trigonal Ho$_2$Mn$_3$Co$_7$ in P3m1, no. 156 / ML-DFT-r2SCAN / shear modulus 44.1 GPa
orthorhombic Sc$_2$B$_3$C in Fmmm, no. 69 / ML-DFT-r2SCAN (remark: without LO-TO splitting) / top zone-centre optical mode 1015 1/cm
amorphous Ge19Sb10S63W8 / ML-r2SCAN+rVV10 (remark: a learned potential made the glass) / tensile modulus 18.2 GPa
ZnO in P63mc, interstitial O / ML-DFT-HSE06 (remark: further charges may be stable) / (0/+) defect level above the top of the valence band 0.60 eV
Sm2Tc2O7 in Fd-3m, (210) surface, from the bulk band edges / ML-DFT-r2SCAN (remark: 4f levels left out) / IP 4.67 eV
Os in Pd at 550 K / ML-DFT-r2SCAN / Gibbs energy of GB segregation -0.19 eV
LaNiGe3 in I4mm / ML-DFT-r2SCAN / bulk resistivity at room temperature 21.5 μΩ·cm
monoclinic Cs$_2$HfSe$_4$ in C2/m, no. 12 / ML-DFT-HSE06 / estimated energy band gap 2.36 eV
KRbPoH6O6 in P1 / ML-DFT-r2SCAN / bulk modulus B$_0$ 23.3 GPa
a-Si$_{20.6}$Y$_{13.5}$B$_{3.4}$O$_{55.1}$N$_{7.5}$ / ML-r2SCAN+rVV10 (remark: a learned potential made the glass) / tensile modulus 93 GPa
amorphous Sb96Sr4 oxynitride with 37% N / an ML model of a learned potential / density 5.04 g/cm³
cubic CuNiAu$_2$ in Fm$\bar{3}$m, no. 225 / ML-DFT-r2SCAN / bulk resistivity at room temperature 5.3 μΩ·cm
CaY2PdO6 in P21/c, Ca migration by the vacancy mechanism, charge: 2, path: the easiest / ML-HSE06 on a learned potential's paths / activation energy for migration 1.34 eV
triclinic Ag(O$_2$)$_2$ in P$\bar{1}$, no. 2 / ML-PBE0 / optical permittivity ε$_{opt}$ 4.08
(10$\bar{1}$) monoclinic BiIn$_6$O$_5$ surface in C2/m, no. 12 / ML-r2SCAN+rVV10 / surface formation energy 0.47 J m-2
CsInO2 in R-3m, (10-14) surface / ML-RPBE / E$_{ad}$ of H using RPBE -0.06 eV
Zr impurity in Mo at T = 700 K / ML-DFT-r2SCAN / Gibbs energy of GB segregation -0.61 eV
TiAl$_3$(001) [I4/mmm] grown on Ni$_3$Se$_2$(10$\bar{1}$1) [R32] / ML-r2SCAN+rVV10 (remark: this method failed a lab check) / work of separation per unit area 2.55 J m-2
rhombohedral InSb$_2$Te$_4$ in R$\bar{3}$m, no. 166 / ML-DFT-r2SCAN / formation energy -0.18 eV per atom
Fm-3m Ag(111) on Fd-3m ZnAl2O4(100), fit 2 / ML-r2SCAN+rVV10 (remark: this method failed a lab check) / work of separation per unit area 1.09 J m-2
Ir(111)/single-layer GeS / ML-r2SCAN+rVV10 with HSE06 band edges (remark: this method failed a lab check) / Schottky barrier Φ$_n$ 1.02 eV
(10$\bar{1}$) monoclinic Ti$_{10}$Au$_3$Sb$_3$ surface in P2/m, no. 10 / ML-DFT-r2SCAN / surface formation energy 1.46 J m-2
Rb6Ca2Yb3MgBi6 in P-4m2 / ML-DFT-HSE06 / estimated energy band gap 1.20 eV
Sb(0001) [R$\bar{3}$m] grown on SiC$_2$N$_4$(110) [Pn$\bar{3}$m] / ML-r2SCAN+rVV10 (remark: this method failed a lab check) / work of separation per unit area 0.18 J m-2
orthorhombic SrTi$_3$As$_4$O$_{17}$ in Cmcm, no. 63 / ML-r2SCANh (remark: without LO-TO splitting) / top zone-centre optical mode 1024 1/cm
(10$\bar{1}$1) hexagonal ordered Ba$_{0.5}$Sr$_{0.5}$Bi surface in P$\bar{6}$2m, no. 189 / ML-DFT-r2SCAN / surface formation energy 0.52 J m-2
monoclinic Ni$_2$ZrO$_4$ in P2/c, no. 13, antisite nickel on the zirconium sublattice / ML-r2SCAN with HSE06 band edges (remark: further charges may be stable) / (0/+) defect level above the top of the valence band 0.66 eV
tetragonal SrAc$_2$O$_4$ in I$\bar{4}$2d, no. 122, arsenic-on-oxygen substitution / ML-r2SCAN with HSE06 band edges (remark: further charges may be stable) / (0/+) defect level above the top of the valence band 2.25 eV
Hf3Zr3Ta6N2 in Fd-3m / ML-DFT-r2SCAN / formation energy -0.53 eV per atom
monoclinic MoZnSn$_4$ in Pm, no. 6 / ML-DFT-r2SCAN / estimated energy band gap 0.00 eV
CaSe3 in P-421m / ML-r2SCAN+rVV10 / electron effective mass m* 0.57 m_e
orthorhombic Tc$_5$FeCo$_6$ in Cmmm, no. 65 / ML-DFT-r2SCAN / formation energy 0.11 eV per atom